Surrogate-model predictions

| Crystal | Method | Remark | Work of separation [J/m²] |
|---|---|---|---|
| film of fcc Co (111) on NiGe (011) | surrogate r2SCAN+rVV10 | - | 2.89 |
| film of ThRh3 (110) on Pt (110) | surrogate r2SCAN+rVV10 | - | 5.32 |
| film of BaSnO3 (110) on Cu3TaSe4 (110) | surrogate r2SCAN+rVV10 | - | 1.02 |
| P21212 Pd7Se4(100) on Pm-3n Nb3Au(100) | surrogate r2SCAN+rVV10 | - | 4.11 |
| P4/nmm CaHBr(001) on P63mc MgTe(11-20) | surrogate r2SCAN+rVV10 | - | 0.17 |
| film of Nb3Te4 (10-10) on TaON (100) | surrogate r2SCAN+rVV10 | this method failed a lab check: work of separation | 1.29 |
| film of Sr2Nb5O9 (001) on Li3PO4 (101) | surrogate r2SCAN+rVV10 | this method failed a lab check: work of separation | 1.24 |
| film of WSi2 (110) on RuGa2 (001) | surrogate r2SCAN+rVV10 | this method failed a lab check: work of separation | 4.49 |